Na-Mo-Al-Ga compound Na$_{4}$MoAl$_{6}$Ga$_{6}$ (#164) by ML-r²SCAN => shear modulus 23.3 GPa
Sr6In2Li (P3m1) by ML-r²SCAN => shear modulus 10.1 GPa
CaGe$_{3}$S$_{4}$ (#25) by ML-r2SCAN+rVV10 => shear modulus 28.7 GPa
Ba-La-Pt compound BaLaPt$_{10}$ (#47) by ML-r²SCAN => shear modulus 74 GPa
Ca$_{3}$Ti$_{4}$Mo$_{6}$P$_{7}$O$_{36}$ (#2) by ML-r2SCAN+U => shear modulus 54 GPa
YMgPt (Cmcm) by ML-r²SCAN => shear modulus 33.3 GPa
Rb12Zn17GeSe24 (P212121) by ML-r²SCAN => shear modulus 16.5 GPa
manganese niobium vanadium carbide Mn$_{2}$Nb$_{3}$VC$_{5}$ (#71) by ML-r²SCAN => shear modulus 159 GPa
Zn2Ge (Immm) by ML-r²SCAN => shear modulus 20.9 GPa
BaMg$_{7}$Zn$_{21}$Sn$_{3}$S$_{32}$ (#14) by ML-r2SCAN+rVV10 => shear modulus 27.3 GPa
Mn-Au-Zn compound MnAuZn$_{6}$ (#123) by ML-r²SCAN => shear modulus 35.1 GPa
Ca$_{2}$YMgAl$_{12}$Zn$_{2}$Ag$_{6}$ (#38) by ML-r²SCAN => shear modulus 43.0 GPa
Ta-V-Mo compound Ta$_{4}$VMo (#123) by ML-r²SCAN => shear modulus 67 GPa
La-Rh-Sc compound La$_{5}$Rh$_{4}$Sc (#123) by ML-r²SCAN => shear modulus 18.3 GPa
KLuO2 (R-3m) by ML-r²SCAN => shear modulus 61 GPa
LiSnCl3 (I4/mmm) by ML-r2SCAN+rVV10 => shear modulus 12.1 GPa
rhodium gold boride RhAuB (#62) by ML-GGA-PBEsol => shear modulus 45.5 GPa
BaSrMn$_{3}$Si$_{3}$O$_{8}$ (#164) by ML-r²SCAN => shear modulus 46.6 GPa
strontium scandium oxide Sr$_{3}$Sc$_{4}$O$_{9}$ (#146) by ML-r2SCAN+rVV10 => shear modulus 67 GPa
Ag$_{8}$Te$_{5}$AuBr$_{30}$F (#2) by ML-r²SCAN => shear modulus 4.73 GPa
cadmium zinc sulfide Cd$_{2}$ZnS$_{3}$ (#36) by ML-r2SCAN+rVV10 => shear modulus 20.8 GPa
Nb-Mo-Mn compound Nb$_{3}$MoMn$_{2}$ (#123) by ML-r²SCAN => shear modulus 71 GPa
Ba2CrSbO6 (P63/mmc) by ML-r²SCAN => shear modulus 83 GPa
BaTi$_{2}$ZnInCo (#2) by ML-r²SCAN => shear modulus 23.5 GPa
Mg$_{16}$Si$_{7}$PoO$_{32}$ (#215) by ML-r²SCAN => shear modulus 88 GPa
Cu-Co-Sc compound Cu$_{2}$CoSc (#225) by ML-r²SCAN => shear modulus 43.7 GPa
molybdenum nickel zinc nitride Mo$_{6}$NiZn$_{3}$N$_{2}$ (#4) by ML-r²SCAN => shear modulus 118 GPa
sodium ruthenium bromide Na$_{2}$RuBr$_{4}$ (#123) by ML-r2SCAN+rVV10 => shear modulus 11.7 GPa
scandium tantalum molybdenum carbide Sc$_{2}$TaMoC$_{4}$ (#62) by ML-r²SCAN => shear modulus 170 GPa
K$_{2}$Cu$_{2}$(TeO$_{3}$)$_{3}$ (#12) by ML-r2SCAN+U => shear modulus 20.2 GPa
Zn-Ga compound Zn$_{5}$Ga$_{8}$ (#123) by ML-r²SCAN => shear modulus 15.2 GPa
potassium iridium selenide KIrSe$_{2}$ (#164) by ML-r²SCAN => shear modulus 35.6 GPa